Estimated by a model fitted to DFT

Q: What does ML-estimated r2SCAN+rVV10 give for a WB₂(101̄2)/PtGe(001) stack?
A: The interfacial work of separation is 2.58 J m-2.

Q: What does ML-estimated r2SCAN+rVV10 give for a HfRu(110)/Zr₂Si(101) stack?
A: The interfacial work of separation is 3.39 J m-2.